# A fitted model's guesses for possibly hypothetical materials

Au₂GaSb (R3m) / ML-DFT (r2SCAN) / resistivity ρ at 300 K: 20 μΩ-cm
AgSnO(PO4) (C2/c), at 300 K / ML-DFT (r2SCAN) / kL (no isotope scattering): 2.0 W/(m K)
Sn(110)/Ni₃Se₂(112̄0) interface / ML-r2SCAN+rVV10 (remark: this method failed a lab check) / work of separation: 1.7 J/m²
non-crystalline Fe₇₄Ta₂₂La₄ (at.%) / ML-DFT (r2SCAN) (remark: a learned potential made the glass; the modulus is about 15% above a fully relaxed glass's) / Young's modulus E: 128 GPa
Lu₇Cu₇Ni₇P₂₈Pd₆ (P4mm) / ML-r2SCAN+rVV10 / modulus of elasticity in shear: 60 GPa
SmSF(001)/Cu₂ZnSnSe₄(100) stack / ML-r2SCAN+rVV10 with HSE06 band edges (remark: 4f levels left out) / valence band offset (film relative to the substrate): -1.3 eV
Si₂₂As₈Sb₉Se₆₁ glass (at.%) / ML-DFT (r2SCAN) (remark: a learned potential made the glass) / total dielectric constant (electronic + ionic): 9
non-crystalline Ta₇₂As₂₈ (at.%) / ML-r2SCAN with HSE06's shift (remark: a learned potential made the glass; this method failed a lab check) / estimated Tauc gap energy ET: 2.8 eV